Estimates, from a fitted model

Columns: ML-estimated melting temperature T_m [K]; ML-estimated total thermal conductivity [W/(m K)]; ML-estimated Young's modulus [GPa]
SrIn 1118, 17, 39.6
ZnCrC 1565, 9, 223
TlGeBr5 475, 0.39, 16.4
TaI5 659, 0.69, 18.3
SbCl 497, 1.2, 19.6
CuFe2S4 (space group No. 227) 1202, 3.6, 90
InSb3Br18 402, 0.60, 12.6
SiRh2 1857, 13, 237
ScZnAl3 1330, 42, 147
Ce26Ir8In9 1180, 0.9, 63
Gd2Pt17 (space group No. 166) 2095, 28, 194
NbFeS4 1362, 5.1, 78
Li2KB2F9 523, 1.6, 23.8
BaTaO3F 1805, 1.7, 131
Gd26In9Co8 1160, 2.8, 71
FeI3 619, 1.1, 20.1